Estimates from a network trained on simulations for known or invented materials (not simulated directly):

[ML-r²SCAN+rVV10] Ru (10-10)/ScGe₂ (010) junction (remark: this method failed a lab check): interfacial work of separation = 4.61 J/m^2
[ML-r²SCAN+rVV10] MnTe (10-10)/La₂Zr₂O₇ (110) junction (remark: this method failed a lab check): interfacial work of separation = 0.40 J/m^2
[ML-r²SCAN+rVV10] BaZrO₃ (100)/BaTe₂ (101) junction (remark: this method failed a lab check): interfacial work of separation = 0.83 J/m^2
[ML-r²SCAN+rVV10] GdInO₃ (10-10)/LuNiSb (110) junction (remark: this method failed a lab check): interfacial work of separation = 1.91 J/m^2
[ML-r²SCAN+rVV10] P63/mmc PtSb(10-10) on Fm-3m BaF2(110) (remark: this method failed a lab check): interfacial work of separation = 0.27 J/m^2
[ML-r²SCAN+rVV10] Pbam Ca2SnO4(010) on Pbcn Mo2C(010) (remark: this method failed a lab check): interfacial work of separation = 3.10 J/m^2
[ML-r²SCAN+rVV10] TiN (100)/RbSmS₂ (0001) junction (remark: this method failed a lab check): interfacial work of separation = 0.20 J/m^2
[ML-r²SCAN+rVV10] SrHg (100)/rhombohedral LaAlO₃ (01-12) junction (remark: this method failed a lab check): interfacial work of separation = 1.41 J/m^2
[ML-r²SCAN+rVV10] WN (0001)/HgF₂ (100) junction (remark: this method failed a lab check): interfacial work of separation = 4.63 J/m^2
[ML-r²SCAN+rVV10] Cu₂GeSe₃ (010)/RbO (011) junction (remark: this method failed a lab check): interfacial work of separation = 0.40 J/m^2
[ML-r²SCAN+rVV10] BaCO₃ (101)/BaO (100) junction, coincidence cell 2 (remark: this method failed a lab check): interfacial work of separation = 0.52 J/m^2
[ML-r²SCAN+rVV10] TaS₂ (0001)/LiF (100) junction (remark: this method failed a lab check): interfacial work of separation = 0.27 J/m^2
[ML-r²SCAN+rVV10] Mo₂GaC (0001)/Na₃PaF₈ (001) junction (remark: this method failed a lab check): interfacial work of separation = 0.52 J/m^2
[ML-r²SCAN+rVV10] HfMo₂ (111)/Cu₂O (111) junction (remark: this method failed a lab check): interfacial work of separation = 4.57 J/m^2
[ML-r²SCAN+rVV10] MgAu (111)/GaAs (110) junction (remark: this method failed a lab check): interfacial work of separation = 1.18 J/m^2
[ML-r²SCAN+rVV10] t-ZrO₂ (001)/Ni₃N (0001) junction (remark: this method failed a lab check): interfacial work of separation = 2.05 J/m^2
[ML-r²SCAN+rVV10] MnF₂ (100)/Sr₃As₄ (110) junction (remark: this method failed a lab check): interfacial work of separation = 0.96 J/m^2
[ML-r²SCAN+rVV10] Ag (100)/MgAl₂O₄ (100) junction, coincidence cell 2 (remark: this method failed a lab check): interfacial work of separation = 0.98 J/m^2
[ML-r²SCAN+rVV10] Na₂HgO₂ (001)/LaScO₃ (100) junction (remark: this method failed a lab check): interfacial work of separation = 0.64 J/m^2
[ML-r²SCAN+rVV10] P2/c GdTaO4(001) on F-43m ZnSe(110) (remark: this method failed a lab check): interfacial work of separation = 0.59 J/m^2
[ML-r²SCAN+rVV10] BaTe (100)/YScO₃ (110) junction (remark: this method failed a lab check): interfacial work of separation = 0.81 J/m^2
[ML-r²SCAN+rVV10] Al (110)/CeO₂ (110) junction (remark: this method failed a lab check): interfacial work of separation = 2.37 J/m^2
[ML-r²SCAN+rVV10] Fm-3m AcH2(110) on F-43m GaN(110) (remark: this method failed a lab check): interfacial work of separation = 1.77 J/m^2
[ML-r²SCAN+rVV10] Fm-3m LuS(100) on P4/nmm BaHCl(001) (remark: this method failed a lab check): interfacial work of separation = 0.42 J/m^2